Tin on the nitrogen site (SnN) in ScZr2O4N (space group Cmcm, orthorhombic) was studied in ML-HSE06 (remark: further charges may be stable), where its (+/0) charge transition level above the VBM equals 2.89 eV. Chlorine on the oxygen site (Cl_O) in Zn4V2O9 (space group P21, monoclinic) was studied in ML-HSE06 (remark: further charges may be stable), where its (+/0) charge transition level above the VBM equals 2.52 eV.